Machine-learning estimates, not calculations

monoclinic HfO2 [P21/c], vanadium interstitial adjacent to a titanium dopant on a hafnium site
functional: ML-HSE06
E_bind for Ti(Hf) (q = 0) + vanadium(i) (q = +1) ⇌ (Ti(Hf)-vanadium(i)) (q = +1) (energy cost of separating the pair): 0.76 eV